Machine-learning estimates, not calculations

## fcc Co(100)/hexagonal Ti(101̄0)
ML-r2SCAN+rVV10 results
ideal work of separation: 5.43 J/m^2

## orthorhombic Nb₂B₃(010)/tetragonal Pr₂O₂Te(101)
ML-r2SCAN+rVV10 results
remark: this method failed a lab check: work of separation
ideal work of separation: 1.55 J/m^2

## orthorhombic NiSi(011)/hexagonal Pd₂Ge(101̄0)
ML-r2SCAN+rVV10 results
ideal work of separation: 2.9 J/m^2

## trigonal Ti₆O(0001)/zinc-blende AlSb(100)
ML-r2SCAN+rVV10 results
remark: this method failed a lab check: work of separation
ideal work of separation: 2.76 J/m^2

## Pbcn V2C(111) on I4/mmm NbPd3(112)
ML-r2SCAN+rVV10 results
ideal work of separation: 3.81 J/m^2

## P-6m2 TaN(11-20) on I4/mmm TiAl3(001)
ML-r2SCAN+rVV10 results
ideal work of separation: 3.79 J/m^2

## monoclinic NdS₂(100)/orthorhombic Sr₃Sn₂O₇(100)
ML-r2SCAN+rVV10 results
ideal work of separation: 1.12 J/m^2

## Nb(110)/MgTiO₃(0001)
ML-r2SCAN+rVV10 results
remark: this method failed a lab check: a work of adhesion's change between two substrates
ideal work of separation: 1.73 J/m^2

## cubic LaRh₂(100)/orthorhombic Ni₃B(011)
ML-r2SCAN+rVV10 results
ideal work of separation: 3.55 J/m^2

## cubic Mo₃Ge(100)/cubic LaCd(100)
ML-r2SCAN+rVV10 results
ideal work of separation: 2.97 J/m^2

## P-3m1 Ba3MgNb2O9(01-11) on Pa-3 PtAs2(110)
ML-r2SCAN+rVV10 results
ideal work of separation: 0.8 J/m^2

## cubic Ca(111)/tetragonal SnO₂(110)
ML-r2SCAN+rVV10 results
remark: this method failed a lab check: work of separation
ideal work of separation: 3.06 J/m^2